Surrogate-model predictions

1. monoclinic ZrO2, complex of a single F atom replacing O and the N_i defect at nearest-neighbour separation: ML-estimated HSE06 complex binding energy for total charge -2 0.97 eV